tetragonal InGaAs$_{2}$(100) [zincblende (110)]/monoclinic bismuth vanadate (11$\bar{1}$) heterojunction, fit 4 by ML-r²SCAN+rVV10 with HSE06 band edges => valence band step from BiVO$_{4}$ to InGaAs$_{2}$ 2.2 eV
I-42d AgAlS2(101) on R-3c IrF3(0001) by ML-r²SCAN+rVV10 with HSE06 band edges => valence band step from IrF$_{3}$ to AgAlS$_{2}$ 0.3 eV
rhombohedral alumina(01$\bar{1}$2)/hexagonal tungsten disulfide (0001) heterojunction by ML-r²SCAN+rVV10 with HSE06 band edges => valence band step from WS$_{2}$ to Al$_{2}$O$_{3}$ -2.6 eV
P-4m2 CdZnTe2(100) [zincblende (110)] on I41/amd TiO2(112) by ML-r²SCAN+rVV10 with HSE06 band edges => valence band step from TiO$_{2}$ to CdZnTe$_{2}$ 3.0 eV